Machine-learning estimates, not calculations

compound  space group  case  method  result
HfO2  -  Cr interstitial in the +1 charge state, monoclinic  ML-estimated r2SCAN  activation energy for migration 2.84 eV
SiC  P63mc  interstitial Mn diffusion, 4H, charge 0  estimated r2SCAN  migration energy 2.42 eV